Estimates, from a fitted model

For each compound: ML-estimated refractive index n; ML-estimated melting temperature [K]; ML-estimated formation enthalpy [eV/atom]; ML-estimated ε_0; ML-estimated hardness [GPa]
MnH4Br2O2 = 1.72, 546, -1.1, 6.7, 0.8
Zn0.7552Cd0.2517Te0.945Sb0.049 = 2.82, 1304, -0.54, 11, 1.3
In2CoC2O8 = 1.85, 1404, -1.7, 10, 4.7
CuLi2S2O14H12 = 1.52, 608, -1.4, 5.5, 2.1
Sr10Ca2CSeO13 = 1.88, 1912, -3.0, 13, 4.5
Ba3Fe2Ge3O12 = 1.83, 1633, -2.4, 11, 5.9
Y2GeTe5 = 3.41, 1369, -1.0, 20, 2.3
CoGaEr2S6 = 2.63, 1518, -1.5, 13, 4.6